Values estimated by a neural network for possibly hypothetical materials (not simulated directly):

## amorphous Si86Co11B3 at 2.387 g/cm³
ML-r2SCAN+rVV10 results
remark: a learned potential made the glass
elastic modulus: 126 GPa

## a-Cu46P26Zr15B13
ML-r2SCAN meta-GGA results
remark: a learned potential made the glass; the modulus is about 15% above a fully relaxed glass's
elastic modulus: 109 GPa

## non-crystalline Y2O3-Al2O3-SiO2 (molar ratio 43.1:19.5:37.4)
ML-r2SCAN+rVV10 results
remark: a learned potential made the glass
elastic modulus: 108 GPa

## non-crystalline Si39Te32As29
ML-r2SCAN+rVV10 results
remark: a learned potential made the glass
elastic modulus: 31.9 GPa

## a-Zr62Mo29Ni9
ML-r2SCAN meta-GGA results
remark: a learned potential made the glass; the modulus is about 15% above a fully relaxed glass's
elastic modulus: 80 GPa

## amorphous Zn60P25Si15 oxide
ML-r2SCAN+rVV10 results
remark: a learned potential made the glass
elastic modulus: 72 GPa

## a-Ni53W34P13
ML-r2SCAN meta-GGA results
remark: a learned potential made the glass; the modulus is about 15% above a fully relaxed glass's
elastic modulus: 174 GPa

## non-crystalline Si0.8B0.12Al0.08O0.95N0.63
ML-r2SCAN+rVV10 results
remark: a learned potential made the glass
elastic modulus: 130 GPa

## non-crystalline Si0.43Sr0.37Ba0.2O0.6N0.55
ML-r2SCAN+rVV10 results
remark: a learned potential made the glass
elastic modulus: 71 GPa

## amorphous Si92W8 oxide
ML-r2SCAN+rVV10 results
remark: a learned potential made the glass
elastic modulus: 63 GPa

## non-crystalline Ge55Ga45
ML-r2SCAN+rVV10 results
remark: a learned potential made the glass
elastic modulus: 82 GPa

## non-crystalline HfO2-Nb2O5 (molar ratio 68.4:31.6)
ML-r2SCAN+rVV10 results
remark: a learned potential made the glass
elastic modulus: 106 GPa

## non-crystalline Si0.49Mg0.22La0.17Al0.12O1.45N0.13
ML-r2SCAN+rVV10 results
remark: a learned potential made the glass
elastic modulus: 95 GPa

## non-crystalline La2O3-TiO2-SiO2 (molar ratio 39.9:47.6:12.6)
ML-r2SCAN+rVV10 results
remark: a learned potential made the glass
elastic modulus: 88 GPa

## a-Co82Nb9Si9
ML-r2SCAN meta-GGA results
remark: a learned potential made the glass; the modulus is about 15% above a fully relaxed glass's
elastic modulus: 164 GPa

## amorphous Ta58Ni36Zr6 oxide
ML-r2SCAN+rVV10 results
remark: a learned potential made the glass
elastic modulus: 100 GPa